Estimates for ideal, clean interfaces

Im-3m Nb (100) deposited on I4/mmm K2HgO2 (001)
functional: ML-predicted r2SCAN+rVV10
remark: this method failed a lab check: work of separation
ideal work of separation (W_sep): 3.04 J m⁻²

P6_3/m Nb3S4 (10-10) deposited on I-42m V3S (100)
functional: ML-predicted r2SCAN+rVV10
ideal work of separation (W_sep): 2.54 J m⁻²

Pm-3m ThRh3 (110) deposited on Fm-3m ThSe (100)
functional: ML-predicted r2SCAN+rVV10
ideal work of separation (W_sep): 3.44 J m⁻²

Im-3m Fe (110) deposited on P6_3/mmc ZrNi3 (10-10)
functional: ML-predicted r2SCAN+rVV10
ideal work of separation (W_sep): 4.34 J m⁻²

P4_12_12 SiO2 (101) deposited on Fm-3m SrCl2 (111)
functional: ML-predicted r2SCAN+rVV10
ideal work of separation (W_sep): 1.72 J m⁻²

P4_132 Ta3Al2C (110) deposited on Cmc2_1 BaMgF4 (010)
functional: ML-predicted r2SCAN+rVV10
remark: this method failed a lab check: work of separation
ideal work of separation (W_sep): 0.83 J m⁻²

Au(111) on Ta-ended Ta2B(001) (CuAl2 structure)
functional: ML-predicted r2SCAN+rVV10
remark: this method has passed no lab check, and failed one on pairs that react
separation work: 4.06 J m⁻²

Pm-3m FeRh (111) deposited on Fm-3m Al (100)
functional: ML-predicted r2SCAN+rVV10
ideal work of separation (W_sep): 3.78 J m⁻²